formula	space group	case	method	result
ordered Sb2Se1.5S1.5	Pmmn, orthorhombic	-	ML-r2SCAN+rVV10 and r2SCAN	highest polar longitudinal frequency 314 cm-1
LaYN2	P3m1	-	ML-r2SCAN + SOC	r2SCAN gap with the coupling 1.11 eV
Au2Co3Nb2	R-3m, rhombohedral	-	ML-r²SCAN	log moment slope with log volume 2.57
CuK2F8	P21/c, monoclinic	-	ML-r²SCAN	mean phonon frequency 254 cm-1
Mn2Sm3Sb3O14(11-20) slab	R-3m, rhombohedral	-	ML-r2SCAN+U	tensile surface stress averaged over directions 0.65 N/m
Ga3IrY3B2	P-62m, hexagonal	-	ML-r²SCAN	density 7.48 g/cm³
Si2Hg2SbAs2P	P-1	at 300 K	ML-r²SCAN	isochoric heat capacity 1.52 MJ/(m³ K)
MoSn2Br5	Cmc21	-	ML-r2SCAN+rVV10	distance to the next conduction band 0.22 eV
NiCu4ScBa3Ge2S11	P-1, triclinic	-	ML-r2SCAN shifted to the HSE06 gap	birefringence at 589 nm 0.37
Ga7Bi3As14S36	C2/m	-	ML-r2SCAN+rVV10	elastic constant (C12) 18 GPa
KZnMoO5H	Pnma, orthorhombic	-	ML-r2SCAN + SOC	r2SCAN gap with the coupling 3.75 eV
NaLiIn10Se16	I4	-	ML-HSE06	predicted least direct gap with spin-orbit coupling 0.83 eV
FeLiF3	Cmcm, orthorhombic	-	ML-r2SCAN+U	vibrational free energy (600 K) -76 meV/atom
RhRaNaH6	C2/c, monoclinic	-	ML-r2SCAN shifted to the HSE06 gap	refractive index at 589 nm 2.00
PaLi3Ge2Se6	C2/m, monoclinic	-	ML-r2SCAN shifted to the HSE06 gap	direct absorption at 589 nm 0.3 per μm
Fr2GeTeS2	Cc, monoclinic	-	ML-r2SCAN+rVV10	formation energy with spin-orbit coupling -0.98 eV/atom